Al migration by the vacancy mechanism in Ga3AlP4 (space group I-42m) (charge: 2, path: the easiest) was studied in ML-r2SCAN on a learned potential's paths, where its migration barrier equals 2.10 eV. Migration of the Bi vacancy in Bi2STe2 (space group R-3m, no. 166) (ion charge: 3, path: the easiest) was studied in ML-HSE06 on a learned potential's paths, where its migration barrier equals 1.34 eV. Migration of the O vacancy in K3Ni2O4 (space group P21/m, no. 11) (ion charge: -2, path: the easiest) was studied in ML-HSE06 on a learned potential's paths, where its migration barrier equals 0.85 eV. Within ML-r2SCAN on a learned potential's paths, migration of the O vacancy in BaRuO3 (barium ruthenate) (space group Pnma, no. 62) (path: the easiest) is found to have a migration barrier of 1.66 eV. Within ML-r2SCAN+rVV10 on a learned potential's paths, Tb diffusing interstitially in GeSe3Tb (space group P21/c, no. 14) (ion charge: 2, path: the easiest) is found to have a migration barrier of 1.13 eV. Migration of the N vacancy in ordered MgIn0.5Ga1.5SiN4 (space group C2, no. 5) (ion charge: -3, path: the easiest) was studied in ML-HSE06 on a learned potential's paths, where its migration barrier equals 1.99 eV. Cu diffusing interstitially in Cu3La2Si5 (space group Ibam, no. 72) (path: the easiest) was studied in ML-r2SCAN on a learned potential's paths, where its migration barrier equals 0.39 eV. Within ML-r2SCAN on a learned potential's paths, migration of the Se vacancy in CSe2Y6 (space group P21/c, no. 14) (path: the easiest) is found to have a migration barrier of 1.99 eV.